Ir3Co on amorphous HfO2 with 2 O/nm² between them / ML-r²SCAN (remark: a learned potential made the glass) / rigid work of separation 2.00 J m⁻²
crystalline VWC2 on amorphous ZrO2 / ML-r²SCAN (remark: a learned potential made the glass) / rigid work of separation 1.43 J m⁻²
interface between Nb3W and amorphous Al2O3 / ML-r²SCAN (remark: a learned potential made the glass) / rigid work of separation 2.82 J m⁻²
interface between Zn3Au and amorphous ZrO2 / ML-r²SCAN (remark: a learned potential made the glass) / rigid work of separation 0.93 J m⁻²
interface between AlCa and amorphous HfO2 / ML-r²SCAN (remark: a learned potential made the glass) / rigid work of separation 2.47 J m⁻²
interface between Al3Cu and amorphous Al2O3 / ML-r²SCAN (remark: a learned potential made the glass) / rigid work of separation 1.58 J m⁻²
interface between W3Cr and amorphous ZrO2 / ML-r²SCAN (remark: a learned potential made the glass) / rigid work of separation 3.16 J m⁻²
interface between Ir3Ta and amorphous Al2O3 / ML-r²SCAN (remark: a learned potential made the glass) / rigid work of separation 2.04 J m⁻²
interface between MgSn and amorphous HfO2, interfacial oxygen 2 nm⁻² / ML-r²SCAN (remark: a learned potential made the glass) / rigid work of separation 2.67 J m⁻²
interface between crystalline AlY and amorphous Al2O3 / ML-r²SCAN (remark: a learned potential made the glass) / rigid work of separation 2.99 J m⁻²
interface between largely disordered AlTl and amorphous Al2O3 / ML-r²SCAN (remark: a learned potential made the glass) / rigid work of separation 1.09 J m⁻²
crystalline Ru3Ti on amorphous HfO2 / ML-r²SCAN (remark: a learned potential made the glass) / rigid work of separation 2.91 J m⁻²
interface between Hf3Al and amorphous ZrO2 / ML-r²SCAN (remark: a learned potential made the glass) / rigid work of separation 4.01 J m⁻²
CrMn on amorphous HfO2 with 7 O/nm² between them / ML-r²SCAN (remark: a learned potential made the glass) / rigid work of separation 2.86 J m⁻²
interface between Co3Ir and amorphous HfSiO4 / ML-r²SCAN (remark: a learned potential made the glass) / rigid work of separation 1.23 J m⁻²
interface between Ru3Ga and amorphous HfO2 / ML-r²SCAN (remark: a learned potential made the glass) / rigid work of separation 1.57 J m⁻²